Al0.125Ga0.875Sb/In0.8125Al0.1875As0.625Sb0.375 on GaSb(001); ML-HSE06 + SOC (remark: this method failed a lab check); electron barrier from the first layer into the second: -0.60 eV
Si0.96875Sn0.03125/Si0.15625Ge0.84375 on Ge(001); ML-HSE06 + SOC (remark: this method failed a lab check); electron barrier from the first layer into the second: 0.72 eV
junction between AlxGa1−xSb (x = 0.5625) and InxAl1−xAs (x = 0.75) on InAs(001); ML-HSE06 + SOC (remark: this method failed a lab check); electron barrier from the first layer into the second: -1.02 eV
junction between InxGa1−xSb (x = 0.1875) and InAs1−xPx (x = 0.5) on In0.875Al0.125As(001); ML-HSE06 + SOC (remark: this method failed a lab check); electron barrier from the first layer into the second: -0.61 eV
In0.5625Ga0.4375P/InP on In0.5625Ga0.4375As(001); ML-HSE06 + SOC (remark: this method failed a lab check); electron barrier from the first layer into the second: -0.14 eV
junction between Si1−xGex (x = 0.78125) and Si1−xGex (x = 0.125) on Si0.75Ge0.25(001); ML-HSE06 + SOC (remark: this method failed a lab check); electron barrier from the first layer into the second: -0.34 eV
junction between GaAs1−xPx (x = 0.125) and InxAl1−xP (x = 0.5) on GaAs(110); ML-HSE06 + SOC (remark: this method failed a lab check); electron barrier from the first layer into the second: 0.08 eV
junction between In0.1875Al0.0625Ga0.75As and Al0.875Ga0.125As0.8125P0.1875 on GaAs(001); ML-HSE06 + SOC (remark: this method failed a lab check); electron barrier from the first layer into the second: 0.21 eV
CdS0.25Se0.0625Te0.6875/Cd0.25Mg0.75Te on CdS0.1875Te0.8125(001); ML-HSE06 + SOC (remark: this method failed a lab check); electron barrier from the first layer into the second: 1.05 eV
junction between InxAl1−xN (x = 0.1875) and AlN on In0.0625Al0.6875Ga0.25N(0001); ML-HSE06 + SOC (remark: this method failed a lab check); electron barrier from the first layer into the second: 1.15 eV
junction between In0.0625Al0.9375As0.3125P0.6875 and Si1−xGex (x = 0.21875) on AlAs0.3125P0.6875(001); ML-HSE06 + SOC (remark: this method failed a lab check); electron barrier from the first layer into the second: -0.05 eV
junction between GaAs1−xSbx (x = 0.625) and MgS1−xSex (x = 0.5625) on InP(001); ML-HSE06 + SOC (remark: this method failed a lab check); electron barrier from the first layer into the second: 0.48 eV
junction between In0.5Al0.5As0.625Sb0.375 and InxGa1−xSb (x = 0.3125) on GaSb(001); ML-HSE06 + SOC (remark: this method failed a lab check); electron barrier from the first layer into the second: 0.03 eV
junction between AlxGa1−xSb (x = 0.0625) and InAs on InP(001); ML-HSE06 + SOC (remark: this method failed a lab check); electron barrier from the first layer into the second: -1.04 eV
AlAs/Hg0.375Zn0.625S on GaAs(001); ML-HSE06 + SOC (remark: this method failed a lab check); electron barrier from the first layer into the second: -0.80 eV
In0.0625Ga0.9375As0.6875P0.3125/Al0.1875Ga0.8125As on AlAs0.25Sb0.75(001); ML-HSE06 + SOC (remark: this method failed a lab check); electron barrier from the first layer into the second: 0.10 eV